Estimated by a model fitted to DFT

HfZrO4 (Pc), Li on Hf's site next to Si on Hf's site, an ordered alloy / ML-HSE06 / binding energy E_b for Fermi level at the conduction band minimum (energy released on pairing) -0.35 eV
N2OSi2 (Cmc21), F–Al complex (F_i–Al_Si) / ML-HSE06 / binding energy E_b for Fermi level at the valence band maximum (energy released on pairing) 0.73 eV